Rough figures, taken from calculations and perturbed at random

At the approximate HSE06 level, a pair made of a Cl-on-C substitution and a vanadium-on-Si substitution in 4H-silicon carbide in P6<sub>3</sub>mc, hexagonal shows a complex binding energy (positive if bound) for Cl<sub>C</sub><sup>2+</sup> + vanadium<sub>Si</sub><sup>-</sup> → (Cl<sub>C</sub>-vanadium<sub>Si</sub>)<sup>+</sup> of 1.92 eV. According to approximate HSE06, the Si<sub>Ga</sub>-V<sub>Ga</sub> associate in gallium nitride has a complex binding energy (positive if bound) for Si<sub>Ga</sub><sup>+</sup> + V<sub>Ga</sub><sup>3-</sup> → (Si<sub>Ga</sub>-V<sub>Ga</sub>)<sup>2-</sup> of 1.94 eV. According to approximate HSE06, the Ca<sub>Al</sub>-Zr<sub>Al</sub> associate in sapphire (alumina) has a complex binding energy (positive if bound) for Ca<sub>Al</sub><sup>-</sup> + Zr<sub>Al</sub><sup>-</sup> → (Ca<sub>Al</sub>-Zr<sub>Al</sub>)<sup>2-</sup> of 0.11 eV. At the approximate HSE06 level, the V<sub>O</sub>-V<sub>Zn</sub> associate in IGZO in P2/m, monoclinic (chemically ordered alloy) shows a complex binding energy (positive if bound) for V<sub>O</sub><sup>2+</sup> + V<sub>Zn</sub><sup>2-</sup> → (V<sub>O</sub>-V<sub>Zn</sub>)<sup>0</sup> of 2.27 eV. According to approximate HSE06, La on Hf's site next to Mg on Hf's site in monoclinic HfO2 in P21/c (remark: the host may rearrange around La_Hf–Mg_Hf(+2); the host may rearrange around La_Hf(+1); the host may rearrange around Mg_Hf(+1)) has a complex binding energy (positive if bound) for La<sub>Hf</sub><sup>+</sup> + Mg<sub>Hf</sub><sup>+</sup> → (La<sub>Hf</sub>-Mg<sub>Hf</sub>)<sup>2+</sup> of 0.5 eV. At the approximate HSE06 level, the N<sub>P</sub>-N<sub>P</sub> associate in indium phosphide shows a complex binding energy (positive if bound) for p-type limit, E<sub>F</sub> = E<sub>v</sub> of 0 eV. According to approximate HSE06, the Hf<sub>Si</sub>-O<sub>N</sub> associate in beta-silicon nitride has a complex binding energy (positive if bound) for Hf<sub>Si</sub><sup>0</sup> + O<sub>N</sub><sup>+</sup> → (Hf<sub>Si</sub>-O<sub>N</sub>)<sup>+</sup> of 0.9 eV.